Estimates, from a fitted model

For each compound: ML-estimated atomic volume [Å³]; ML-estimated polycrystalline bulk modulus [GPa]; ML-estimated characteristic Debye temperature [kelvin]; ML-estimated highest phonon frequency ω_max [THz]
Cs2NaMgVO5: 17.25 47 307 25.5
KH3C3SN2O3: 12.39 14 262 89.5
cesium neodymium fluoride (Cs3NdF6): 24.2 28 177 11.6
silver copper fluoride (AgCuF3): 12.42 65 257 14.5
LiH6BrN2O3 (P2_1/c): 10.69 16 291 103
Ca0.9Sr0.1H2O2 (P-3m1): 11.08 33 396 115
SnC6S2Cl14F4: 23.0 9 157 39.3
Cs2Zr7Cl18: 25.7 25 215 11.1
barium thulium sulfide (BaTm2S4): 25.0 67 275 9.54
Ca2Sc2Ge5HO15: 12.45 110 480 34.6
NiH6C6N4O2 (P2_12_12_1): 10.68 17 327 96.5
Li2Ca4CCl6O4 (P2_1/m): 18.21 39 313 37.9
cesium iron iodide (Cs3Fe2I9): 41.9 11 101 5.79
SrTeSe1.8O1.2: 24.5 34 203 16.3
rubidium chromium selenide (RbCrSe2): 24.2 50 246 7.66
ruthenium phosphide (Ru12P5): 13.23 260 354 13.3